- platinum oxide (Pt2O3) (R-3m, No. 166), (0001) surface plane: an ML model of the study of adsorption in HSE06+D4 (starting from r2SCAN's structures) H adsorption energy (HSE06+D4) -0.95 eV
- amorphous Fe40Co24Ni18B18: ML-r2SCAN (remark: a learned potential made the glass) formation energy 0.01 eV per atom
- LaRh2/ZnO(000-1) contact: ML-r2SCAN with HSE06 band edges (remark: this method failed a lab check) n-type Schottky barrier -0.06 eV
- I-42m Ag2BaGeS4(110) on I41/amd ZrSiO4(100): ML-r2SCAN+rVV10 with HSE06 band edges valence band step from ZrSiO4 to Ag2BaGeS4 3.88 eV
- lanthanum molybdenum oxide (La2Mo3O12) (C2/c, No. 15): ML-r2SCAN effective mass of holes 8.7 m_e
- β-Ga0.5Al1.5O3/β-Ga1.75In0.25O3 heterojunction (substrate: β-Al0.5In0.5GaO3(−201)): an ML model of a dielectric-dependent hybrid with spin–orbit coupling (remark: this method failed a lab check) valence band step from β-In0.25Ga1.75O3 to β-Al1.5Ga0.5O3 -0.38 eV
- sodium platinum scandium oxide (Na3PtSc3O8) (R-3m, No. 166): ML-r2SCAN effective mass of holes 2.63 m_e
- Ir3Si4(100) deposited on AgIn5Se8(001): ML-r2SCAN+rVV10 with HSE06 band edges (remark: this method failed a lab check) n-type Schottky barrier 0.12 eV
- In-Sn compound In6Sn (R-3, No. 148): ML-r2SCAN shear modulus G 7.2 GPa
- Mn-Hf-Zr compound Mn5Hf2Zr5 (P-1, No. 2): ML-r2SCAN Drude plasma energy ħΩ_p 1.78 eV
- KSb0.5Ta0.5O3/LaScO3 heterojunction (substrate: SrHf0.75Ti0.25O3(001)): an ML model of a dielectric-dependent hybrid with spin–orbit coupling (remark: this method failed a lab check) conduction band step from KTa0.5Sb0.5O3 to LaScO3 1.80 eV
- Mo2C(111)–Cu3Au(111) interface: ML-r2SCAN+rVV10 (remark: this method failed a lab check) work of separation 2.99 J/m^2
- amorphous La36S37In27: ML-r2SCAN+rVV10 (remark: a learned potential made the glass) formation energy -1.38 eV per atom
- crystalline Nb3Sc on an a-HfSiO4 substrate, with 7 O/nm² at the interface: ML-r2SCAN (remark: a learned potential made the glass; this method failed a lab check) metal gate effective work function 3.91 eV
- Ta-W-Cr compound Ta3W2Cr (Cmmm, No. 65), (130) surface plane: an ML model of the study of adsorption in HSE06+D4 (starting from r2SCAN's structures) HSE06-D4 adsorption energy of OH -2.07 eV
- lithium nickel rhodium oxide (Li2Ni3RhO8) (C2/m, No. 12): ML-r2SCAN+U effective mass of holes 2.35 m_e
- radium gallium selenide (Ra2GaSe5) (P2/m, No. 10): ML-r2SCAN and r2SCAN+rVV10 εs 11.8
- Ni4InSb (Amm2), (100) surface: ML-r2SCAN surface energy γ 1.19 J/m^2
- strontium gallium phosphide (Sr3Ga2P4) (C2/c, No. 15), (10-1) surface plane: ML-r2SCAN E_vac − E_VBM 3.86 eV
- nickel manganese telluride (NiMnTe2) (P2_1/c, No. 14), (111) surface plane: ML-r2SCAN+rVV10 workfunction 4.81 eV
- lithium calcium ruthenium oxide (LiCa2RuO6) (P2_1/c, No. 14): ML-r2SCAN formation enthalpy -2.07 eV per atom
- Sr0.5Ba0.5HfO3/Sr0.5Ba0.5TiO3 heterojunction (substrate: KNbO3(001)): an ML model of a dielectric-dependent hybrid with spin–orbit coupling (remark: this method failed a lab check) conduction band step from Ba0.5Sr0.5HfO3 to Ba0.5Sr0.5TiO3 -1.97 eV
- amorphous Al2O3-SiO2 (46 mol% Al2O3, balance SiO2): ML-r2SCAN+rVV10 (remark: a learned potential made the glass) modulus of elasticity 111 GPa
- TmBiTe3 (R-3m), neutral Te vacancy, Te-rich: ML-r2SCAN+D4 formation energy 2.17 eV